Estimated by a model fitted to DFT

formula & case & functional & remark & 0/-1 thermodynamic level below the CBM [eV] \\
\hline
4H-SiC & nearest-neighbour pair of the Cl_C substitutional defect and substitutional S on the C site & ML-HSE06 & shallow levels aren't counted & 0.12 \\